Y₂Au/InGaP₂(110) interface | ML-r²SCAN with HSE06 band edges (remark: this method failed a lab check) | ΦBn: 0.68 eV
PdH/Cd₂SeTe(001) interface | ML-r²SCAN with HSE06 band edges (remark: this method failed a lab check) | ΦBn: 0.08 eV
IrGa/CdZnTe₂(110) interface | ML-r²SCAN with HSE06 band edges (remark: this method failed a lab check) | ΦBn: 0.59 eV
MoN/Ge(111) interface | ML-r²SCAN with HSE06 band edges (remark: this method failed a lab check) | ΦBn: 0.61 eV
V₃Pt/Si(110) interface, with segregated Ge | ML-r²SCAN with HSE06 band edges (remark: this method failed a lab check) | ΦBn: 0.51 eV
Ti₅Sn₃/GaN(0001) interface | ML-r²SCAN with HSE06 band edges (remark: this method failed a lab check) | ΦBn: 0.31 eV
V3B2 on ZnTe(110) | ML-r²SCAN with HSE06 band edges (remark: this method failed a lab check) | ΦBn: 0.85 eV
Ti₂Pd/Si(001) interface, with segregated Sr | ML-r²SCAN with HSE06 band edges (remark: this method failed a lab check) | ΦBn: 0.21 eV
V₄As₃/ZnTe(001) interface | ML-r²SCAN with HSE06 band edges (remark: this method failed a lab check) | ΦBn: 1.40 eV
NiAl/Si(001) interface | ML-r²SCAN with HSE06 band edges (remark: this method failed a lab check) | ΦBn: 0.49 eV
Cu/AlGaN₂(10-10) interface | ML-r²SCAN with HSE06 band edges (remark: this method failed a lab check) | ΦBn: 2.17 eV
TiTe/InAlAs₂(110) interface | ML-r²SCAN with HSE06 band edges (remark: this method failed a lab check) | ΦBn: 0.48 eV